These calculated values have been blurred a little, so none is exact

## alpha-Al₂O₃ (space group R-3c, no. 167), carbon at the oxygen position complexed with interstitial hydrogen (C_{O}–Hᵢ)
approximate HSE06 hybrid DFT results
remark: C_O–H_i(+5) may not be converged; the host may rearrange around C_O–H_i(+5)
charge-state transition level (3+/5+) referenced to the VBM: 1.56 eV

## GaN, phosphorus at the nitrogen position complexed with a gallium self-interstitial (P_{N}–Gaᵢ)
approximate HSE06 hybrid DFT results
complex binding energy (energy released on pairing) for (P_{N}–Gaᵢ)⁺ from P_{N}⁰ + Gaᵢ⁺: 0.42 eV

## m-O₂Zr, fluorine at the oxygen position complexed with interstitial fluorine (F_{O}–Fᵢ)
approximate HSE06 hybrid DFT results
remark: F_O–F_i can rearrange into a lower defect; the host may rearrange around F_i(0); F_i can rearrange into a lower defect
complex binding energy (energy released on pairing) for (F_{O}–Fᵢ)⁺ from F_{O}⁺ + Fᵢ⁰: 0.2 eV

## Ga2O3 (space group C2/m), Fe migration by the interstitial mechanism, β-phase, charge +3, unpaired electrons: 5
approximate r2SCAN meta-GGA results
E_mig along [0 1 0]: 0.74 eV

## m-HfO₂, fluorine at the oxygen position complexed with interstitial hydrogen (F_{O}–Hᵢ)
approximate HSE06 hybrid DFT results
charge-state transition level (2-/0) referenced to the VBM: 5.3 eV

## α-SnO (space group P4/nmm), N on O's site next to Na on Sn's site
approximate HSE06 hybrid DFT results
complex binding energy (energy released on pairing) for neutral pair from neutral constituents: -1.32 eV

## 4H-CSi, nitrogen at the carbon position complexed with interstitial oxygen (N_{C}–Oᵢ)
approximate HSE06 hybrid DFT results
charge-state transition level (-/+) referenced to the VBM: 2.36 eV

## ordered crystalline GaInO₄Zn (space group P2/m, no. 10), Kᵢ migration, q=+1
approximate r2SCAN meta-GGA results
remark: r2SCAN's barrier changed by -0.36 eV from the smaller supercell to the larger, so it may not be converged in the cell's size; In r2SCAN a form with the displaced host atom further from the guest, or the host further rearranged, lies up to 0.2 eV below the lowest compact form
E_mig along [0 1 0]: 0.92 eV

## bixbyite In₂O₃ (space group Ia-3, no. 206), Wᵢ migration, q=+6
approximate r2SCAN meta-GGA results
remark: r2SCAN's barrier changed by -1.14 eV from the smaller supercell to the larger, so it may not be converged in the cell's size; In r2SCAN a form with the displaced host atom further from the guest, or the host further rearranged, lies up to 1.2 eV below the lowest compact form
ΔEm for 3D migration: 1.94 eV

## AlN, zirconium at the aluminum position complexed with a nitrogen self-interstitial (Zr_{Al}–Nᵢ)
approximate HSE06 hybrid DFT results
charge-state transition level (0/+) under the CBM: 4.27 eV

## Si, selenium at a substitutional site complexed with interstitial chlorine (Se_{Si}–Clᵢ)
approximate HSE06 hybrid DFT results
complex binding energy (energy released on pairing) for neutral pair from neutral constituents: 1.34 eV